Machine-learning estimates, not calculations

fluorite CeO2, complex of Ga on the Ce site and a Ta atom occupying a Ce site | estimated HSE06 (remark: shallow levels aren't counted) | -1/-2 ionization level above the VBM 3.37 eV
Hf0.5Zr0.5O2 in hafnia's polar orthorhombic form, with Hf and Zr in alternate (001) planes, nearest-neighbor pair of phosphorus at a zirconium site and arsenic on the oxygen site | ML-HSE06 (remark: shallow levels aren't counted) | thermodynamic +4/+2 level above the valence band 2.2 eV
wurtzite ZnO, Be_Zn-C_i pair | estimated HSE06 | binding energy (positive if they attract) (Be_Zn(0) + C_i(0) → Be_Zn–C_i(0)) 0.82 eV
3C-SiC [F-43m], O_C-Cl_i complex | estimated HSE06 | binding energy (Fermi level at mid-gap) 1.06 eV
argutite (GeO2), nearest-neighbor pair of a Ni interstitial and Sb in place of one Ge atom | ML-predicted HSE06 (remark: shallow levels aren't counted) | position of the +2/+1 level above the VBM 2.47 eV
Cu2O, diffusing Zr interstitials with charge +4, cuprite | ML-predicted r2SCAN | migration enthalpy 1 eV
diamond (C), F interstitial adjacent to a single C vacancy | ML-HSE06 | complex binding energy for total charge 0 5.01 eV
rock-salt MgO, one Y atom in place of a host Mg atom adjacent to one Co atom in an interstitial position | surrogate HSE06 (remark: shallow levels aren't counted) | location of ε(+2/+1) above the valence band edge 4.79 eV
GaP [F-43m], migration of interstitial ruthenium, zinc-blende, charge +2 | ML-predicted HSE06 | energy barrier for diffusion (excluding formation) 1.4 eV
α-Al2O3, single C interstitial and the K_i defect on neighbouring sites | estimated HSE06 | equilibrium binding energy at mid-gap 0.57 eV
beta-Ga2O3 [C2/m], single Mn interstitial in the first coordination shell of In on the Ga sublattice | ML-estimated HSE06 (remark: shallow levels aren't counted) | energy of the +1/0 transition above the valence band top 3.53 eV
HfO2 [Pca21], V_Hf defect next to the As-on-Hf substitution | estimated HSE06 | complex binding energy for total charge +1 0.72 eV
monoclinic ZrO2, Ba on Zr's site next to S on O's site | surrogate HSE06 | fixed-charge binding energy (q = -2) 0.57 eV
α-quartz SiO2, empty O lattice site and the Li-on-Si substitution on neighbouring sites | ML-predicted HSE06 (remark: shallow levels aren't counted) | transition level above valence band (-1/-2) 5.35 eV
diamond cubic Si [Fd-3m], S substituting for Si as a nearest neighbour of substitutional Na on the Si site | ML-predicted HSE06 (remark: shallow levels aren't counted) | +1/0 thermodynamic level (from VBM) 0.74 eV
bixbyite Y2O3, nearest-neighbor pair of substitutional Ga on the Y sublattice and C on the O site | surrogate HSE06 (remark: shallow levels aren't counted) | transition level above valence band (+4/+2) 2.69 eV
HfSiO4 [I41/amd], As_Si-H_i complex | ML-predicted HSE06 | binding energy (positive if they attract) (As_Si(-1) + H_i(+1) → As_Si–H_i(0)) 1.64 eV
bixbyite In2O3 [Ia-3], Mg at a site normally held by In with one Be atom in place of a host In atom as its nearest neighbour | ML-HSE06 | association energy for Be_In(+1) + Mg_In(-1) → Be_In–Mg_In(0) 0.84 eV
wurtzite AlN, Ti at a site normally held by Al and C at a site normally held by Al side by side | estimated HSE06 | association energy for C_Al(-3) + Ti_Al(-1) → C_Al–Ti_Al(-4) 1.01 eV
β-Si3N4, nearest-neighbor pair of a beryllium interstitial and carbon on the nitrogen site | surrogate HSE06 | neutral complex dissociation energy 2.4 eV
rutile TiO2, nearest-neighbour pair of Hf occupying one Ti site and a single Si atom replacing O | estimated HSE06 (remark: shallow levels aren't counted) | transition level above valence band (+6/+4) 2.02 eV
zinc-blende GaAs, H_i defect paired with substitutional Be on the Ga site at nearest-neighbour distance | estimated HSE06 | pair binding energy at total charge 0 0.74 eV
wurtzite BeO, Zr replacing a Be atom next to an O atom at an interstitial site | estimated HSE06 | complex binding energy, Zr_Be(0) + O_i(-2) → Zr_Be–O_i(-2) 2.45 eV
bixbyite Sc2O3, mobile interstitial Co [+3] | surrogate r2SCAN | migration enthalpy 2.09 eV
hexagonal La2O3, Hf on La's site next to P on O's site | ML-predicted HSE06 | binding energy evaluated at mid-gap 0.79 eV
BN [F-43m], Li_B bound to a nearest-neighbour B vacancy in charge state -5, zinc-blende | surrogate HSE06 | energy barrier for diffusion (excluding formation) 3 eV
fluorite CaF2, complex of Sr at a site normally held by Ca and one P atom in place of a host F atom at nearest-neighbour separation | ML-predicted HSE06 (remark: shallow levels aren't counted) | transition level below conduction band (-1/-2) 3.47 eV
wurtzite GaN, nearest-neighbor pair of a H interstitial and interstitial Be | estimated HSE06 (remark: shallow levels aren't counted) | E(+3/+1) − E_VBM 1.44 eV
zinc-blende ZnS, interstitial Be atom paired with Sn occupying one Zn site at nearest-neighbour distance | estimated HSE06 (remark: shallow levels aren't counted) | +2/0 ionization level above the VBM 2.24 eV
Ir [Fm-3m], substitutional Br on the Ir sublattice diffusing with a Ir vacancy, fcc | estimated r2SCAN | migration barrier 1.98 eV
litharge-type SnO, +2 state of Pd in interstitial configuration | ML-estimated HSE06 | migration barrier 0.89 eV
gold, vacancy-assisted diffusion of substitutional vanadium on Au sites | ML-predicted DFT (r2SCAN) | migration barrier 0.58 eV